crystal & functional & Schottky barrier height for electrons [eV] \\
\hline
Cr(110) on GeO2(101) (rutile structure) & ML-r²SCAN+rVV10 with HSE06 band edges & 0.40 \\
Pd(001) on Sr-ended SrHfO3(010) (orthorhombic perovskite structure) & ML-r²SCAN+rVV10 with HSE06 band edges & 3.06 \\
quartz-type SiO$_{2}$(0001) with an Al$_{3}$Sc(111) overlayer & ML-r²SCAN+rVV10 with HSE06 band edges & 2.26 \\
YF$_{3}$(001) with an Ir(001) overlayer & ML-r²SCAN+rVV10 with HSE06 band edges & 4.98 \\